Machine-learning estimates, not calculations

estimated r2SCAN+rVV10 gives Fm-3m Ir(111) on C2/c SnNb2O6(100) (remark: this method failed a lab check: work of separation) an ideal work of separation of 1.42 J m-2.
estimated r2SCAN+rVV10 gives I4/mmm WSi2(110) on I4/mmm ZrAl3(101) an ideal work of separation of 3.21 J m-2.
estimated r2SCAN+rVV10 gives LiPd(10-11) (P-6m2) on top of Fe$_{4}$N(111) (Pm-3m) an ideal work of separation of 3.13 J m-2.
estimated r2SCAN+rVV10 predicts that Pm-3m Ni3Si(111) on I4/mcm Fe2B(211) has an ideal work of separation of 4.39 J m-2.